Machine-learning estimates, not calculations

the I-42m Cu2CdGeTe4(110)/F-43m BeS(110) interface was studied in estimated r²SCAN+rVV10, where its work of separation equals 0.4 J/m².
Within estimated r²SCAN+rVV10, Pm-3m YbIn(100) on I41/amd TiO2(112) (remark: this method failed a lab check: work of separation) is found to have a work of separation of 2.09 J/m².
Pt(111) on Si2N2O(110) (sinoite structure) was studied in estimated r²SCAN+rVV10 (remark: this method failed its lab check), where its work of separation equals 1.93 J/m².
Within estimated r²SCAN+rVV10, the P42/mnm SnO2(110)/Pm-3m RbAu(110) interface is found to have a work of separation of 1.24 J/m².
Within estimated r²SCAN+rVV10, the Y(0001)–PtCoO2(01−12) interface (remark: this method has passed no lab check, and failed one on pairs that react) is found to have a work of separation of 4.13 J/m².
R-3m MoB2(01-12) on Pm-3m Ti3AlN(100) was studied in estimated r²SCAN+rVV10, where its work of separation equals 3.91 J/m².
Within estimated r²SCAN+rVV10, the Fm-3m LaH2(111)/Pm-3m CoGa(110) interface is found to have a work of separation of 2.07 J/m².
Within estimated r²SCAN+rVV10, P-62m TaN(10-10) on Fddd TiGe2(010) is found to have a work of separation of 2.97 J/m².
Within estimated r²SCAN+rVV10, the Fd-3m LaRh2(110)/Fm-3m NaI(110) interface (remark: this method failed a lab check: work of separation) is found to have a work of separation of 0.75 J/m².
Within estimated r²SCAN+rVV10, the R-3 CaPtF6(11-20)/R-3 CaPdF6(11-20) interface is found to have a work of separation of 1.2 J/m².
Within estimated r²SCAN+rVV10, the Pm-3m SrMg(110)/Pm-3n Mo3Si(100) interface is found to have a work of separation of 2.24 J/m².
Within estimated r²SCAN+rVV10, P42/mnm MoO2(100) on I4/mmm Li2CN2(101) (remark: this method failed a lab check: work of separation) is found to have a work of separation of 0.6 J/m².